Surrogate-model predictions

{"formula": "LaNi2(111) [Fd-3m]/Nb2Se(100) [C2/m] junction", "xc": "estimated r2SCAN+rVV10", "W_sep [J/m2]": 1.9}
{"formula": "TiGe2(111) [Fddd]/Sc5Ge3(10-10) [P63/mcm] junction", "xc": "estimated r2SCAN+rVV10", "W_sep [J/m2]": 2.7}
{"formula": "Ta3Al2C(110) [P4132]/Co2MnGe(110) [Fm-3m] junction", "xc": "estimated r2SCAN+rVV10", "W_sep [J/m2]": 4.1}
{"formula": "Pm-3n V3Sn(100) on Pm-3m ScAl3(111)", "xc": "estimated r2SCAN+rVV10", "W_sep [J/m2]": 2.8}
{"formula": "TiIr3(111) [Pm-3m]/NiCl2(0001) [R-3m] junction", "xc": "estimated r2SCAN+rVV10", "remark": "this method failed a lab check: work of separation", "W_sep [J/m2]": 0.4}
{"formula": "I4/mmm WSi2(101) on F-43m CuI(110)", "xc": "estimated r2SCAN+rVV10", "remark": "this method failed a lab check: work of separation", "W_sep [J/m2]": 0.9}
{"formula": "Im-3m W(100) on Fm-3m LaSb(100)", "xc": "estimated r2SCAN+rVV10", "W_sep [J/m2]": 3.2}
{"formula": "Mo2N(001) [I41/amd]/VTc(111) [Pm-3m] junction", "xc": "estimated r2SCAN+rVV10", "W_sep [J/m2]": 4.3}